Every entry in this file is a machine-learned estimate of what the listed functional would return, not a calculated or measured result. Some random noise has been added.

With surrogate r2SCAN, the bulk-to-interface segregation energy for an interface between ZrGe2 and Si(001) containing Mn at an interstitial site (remark: an idealized interface) is -2.4 eV.
Result for the Pd(001)/HfO2(210) (polar orthorhombic hafnia structure) junction incorporating a sheet density of 9.6e14 F atoms per cm² (remark: not checked against measurements), surrogate r2SCAN level, interfacial work of separation: 1.1 J/m2.
For CuAu(101)/cuprite-type Cu2O(111) with F at 11.8 atoms per nm² between film and substrate (remark: not checked against measurements), the relaxed separation work (lower of the values for leaving the impurity on the film or on the substrate) at the surrogate r2SCAN level of theory is about 0.9 J/m2.
In the surrogate r2SCAN description of a film of Nb(110) on LiF(110) (rock salt structure) with B impurities at 3.0e14 cm⁻² at the interface (remark: not checked against measurements), the work of adhesion (energy per area to part the interface into relaxed surfaces, leaving the impurity where the energy is lower) is 0.5 J/m2.
With the surrogate r2SCAN+rVV10 functional, the relaxed separation work for Ag(111)/YF3(001) (β-YF3 structure) with 11.5 atoms of B per square nanometre between film and substrate (remark: this method failed a lab check: a work of adhesion's change between two substrates) works out to 0.50 J/m2.
This section concerns one Ta atom in an interstitial position at the boundary between Si(111) and a film of Rh2Si (Co2Si type) (remark: an idealized interface), whose interfacial segregation energy in surrogate r2SCAN is -2.80 eV.
Applied to a film of Cu(001) on VN(110) (rock salt structure) with 5.6 atoms of B per square nanometre at the interface (remark: not checked against measurements), surrogate r2SCAN gives the relaxed adhesion energy (work per area to split the interface, minimized over which surface keeps the impurity) as 2.1 J/m².
